Estimated by a model fitted to DFT

When the Fe-F pair (Fe_Si–F_O) in hafnon (HfSiO₄) is calculated with ML-estimated HSE06 (remark: shallow levels aren't counted), the transition level ε(+/0) measured from the VBM is 1.22 eV.
We ran estimated HSE06 on the Re-Nb pair (Re_Zr–Nb_Zr) in monoclinic ZrO₂ (remark: shallow levels aren't counted) and found that its transition level ε(-/2-) measured from the VBM is 4.88 eV.
When the O-N pair (Oᵢ–Nᵢ) in β-Ga₂O₃ is calculated with estimated HSE06 (remark: shallow levels aren't counted), the transition level ε(0/-) measured from the VBM is 2.66 eV.
When Sn on Si's site next to interstitial K in alpha-quartz SiO2 (P3221) is calculated with surrogate HSE06 (remark: shallow levels aren't counted), the transition level ε(+/-) measured from the VBM is 4.98 eV.